Predictions of a model fitted to DFT for possibly hypothetical materials (not calculations):

According to ML-r²SCAN+rVV10, a-Ba0.5Ge0.27Se0.13Sn0.1 (remark: a learned potential made the glass) has a Young modulus of 29 GPa.
According to ML-r²SCAN+rVV10, amorphous hafnium lutetium oxynitride (Lu/(Hf+Lu) = 0.03, N/(N+O) = 0.5) (remark: a learned potential made the glass) has a Young modulus of 166 GPa.